Rough figures, taken from calculations and perturbed at random

Formula	Symmetry	System	Theory	(0/-1) level measured from the valence band maximum [eV]
wurtzite AlN	P63mc	Hf substituting for Al next to a Zr atom occupying an Al site	approximate HSE06	5.24